ML-r2SCAN+rVV10 predicts that Cs3Cd11Hg3As6Br13 (C2) has an energy separation between the two highest valence bands of 0.04 eV. ML-r2SCAN+rVV10 predicts that CaCl2F8 (P4/mcc, no. 124) has a net magnetization of 0.00 Bohr magnetons per atom. ML-r2SCAN+rVV10 gives V2RhF6 (C2/m) a product of electrical resistivity ρ and carrier mean free path λ of 114 ×10⁻¹⁶ Ω m². ML-r2SCAN+rVV10 gives ZnGaAlSeN4 (Pc, no. 7) an atomisation energy per atom of 4.4 eV per atom. ML-r2SCAN shifted to the HSE06 gap predicts that Al2WN4 (Cc, no. 9) has an E_onset (direct absorption, α = 10/μm) of 4.3 eV. ML-r²SCAN gives HfNiAl5 (P4/mmm, no. 123) a 400–700 nm absorption cross section per volume of a sphere in water in the small-particle limit of 13 μm²/μm³. ML-r2SCAN shifted to the HSE06 gap predicts that CuZnO2 (Cmme) has a refractive index n (λ → ∞) of 2.3. ML-r²SCAN gives Co2PbAl (P4/mmm, no. 123) a reflectivity at 633 nm of 51 %.